NbAl₃ contact on SiGe (110) | ML-r2SCAN with HSE06 band edges (remark: this method failed a lab check) | electron barrier height 0.59 eV
YGa₆ contact on 4H-SiC (000-1) | ML-r2SCAN with HSE06 band edges (remark: this method failed a lab check) | electron barrier height 2.46 eV
Zr₂Ga contact on AlGaSb₂ (001) | ML-r2SCAN with HSE06 band edges (remark: this method failed a lab check) | electron barrier height 0.48 eV
ScIr contact on InGaAs₂ (001) | ML-r2SCAN with HSE06 band edges (remark: this method failed a lab check) | electron barrier height -0.25 eV
ScNiSi on O-terminated diamond(111) | ML-r2SCAN with HSE06 band edges (remark: this method failed a lab check) | electron barrier height 4.14 eV
TiCu contact on β-Ga₂O₃ (001) | ML-r2SCAN with HSE06 band edges (remark: this method failed a lab check) | electron barrier height -0.07 eV
PtCoO2 on AlGaAs2(001) | ML-r2SCAN with HSE06 band edges (remark: this method failed a lab check) | electron barrier height 1.10 eV
LaS contact on InGaAs₂ (001) | ML-r2SCAN with HSE06 band edges (remark: this method failed a lab check) | electron barrier height -0.10 eV
RhPb contact on 3C-SiC (110) | ML-r2SCAN with HSE06 band edges (remark: this method failed a lab check) | electron barrier height 0.71 eV
TiGa₃ contact on O-terminated diamond (001) | ML-r2SCAN with HSE06 band edges (remark: this method failed a lab check) | electron barrier height 2.97 eV
TaV2 on Si(001), with segregated C | ML-r2SCAN with HSE06 band edges (remark: this method failed a lab check) | electron barrier height 0.46 eV
NbRh₃ contact on GaAs (001) | ML-r2SCAN with HSE06 band edges (remark: this method failed a lab check) | electron barrier height 0.61 eV